Rough figures, taken from calculations and perturbed at random

## diamond cubic Si (Fd-3m), C_Si-F_i complex
approximate HSE06 results
+1/-1 thermodynamic level below the CBM: 0.64 eV

## α-Al2O3, nearest-neighbour configuration of substitutional C on the Al site and a single Ti atom replacing Al
approximate HSE06 results
remark: C_Al–Ti_Al(0) has rearranged away from the named sites; C_Al–Ti_Al(-1) has rearranged away from the named sites
0/-1 level below the conduction band minimum: 3.27 eV

## A-type La2O3, complex of hafnium in place of one lanthanum atom and substitutional nitrogen on the oxygen sublattice
approximate HSE06 results
remark: the host may rearrange around Hf_La–N_O(+6); Hf_La–N_O(+6) may not be converged; Hf_La–N_O(+5) may not be converged
+6/+5 thermodynamic level below the CBM: 4.33 eV

## wurtzite BeO (P63mc), complex of substitutional Li on the Be sublattice and the Be vacancy
approximate HSE06 results
remark: Li_Be–v_Be can rearrange into a lower defect
depth of the -1/-2 level below the CBM: 6.84 eV

## monoclinic HfO2, nearest-neighbour configuration of Mg substituting for Hf and Sn at a site normally held by Hf
approximate HSE06 results
CBM-referenced depth of ε(0/-2): 4.78 eV

## cubic BN, single H interstitial adjacent to a single O atom replacing N
approximate HSE06 results
E_C − ε(+2/0): 3.67 eV

## cubic Y2O3 (Ia-3), nearest-neighbour pair of the Al_Y substitutional defect and the Ge_Y substitutional defect
approximate HSE06 results
remark: the host may rearrange around Al_Y–Ge_Y(+3)
+3/+2 level below the conduction band minimum: 5.15 eV

## beta-Si3N4, complex of phosphorus replacing a silicon atom and phosphorus in place of one silicon atom
approximate HSE06 results
remark: some electrons of P_Si–P_Si(-4) may be the host's own; P_Si–P_Si(-4) may not be converged
transition level below conduction band (-2/-4): 0.02 eV

## wurtzite GaN, Li atom occupying a Ga site next to interstitial F
approximate HSE06 results
remark: Li_Ga–F_i can rearrange into a lower defect
transition level below conduction band (-2/-3): 0.84 eV

## wurtzite AlN (P63mc), Zr substituting for Al as a nearest neighbour of Ga substituting for Al
approximate HSE06 results
+1/0 transition level relative to the CBM (downward): 0.54 eV

## HfZrO4 (Pc), F at an O site next to substitutional Mg on the Hf sublattice, an ordered alloy
approximate HSE06 results
remark: the host may rearrange around F_O–Mg_Hf(+1)
+1/-1 level below the conduction band minimum: 4.08 eV